Surrogate-model predictions

ML-predicted HSE06 predicts that the Be_Ga-H_i complex in wurtzite GaN has a E_B (neutral) of 4.43 eV.